Estimated by a model fitted to DFT

{"formula": "Pm-3m Ti3AlN(110) on P-6m2 WN(10-10)", "xc": "surrogate r2SCAN+rVV10", "ideal work of separation (W_sep) [J m-2]": 4.3}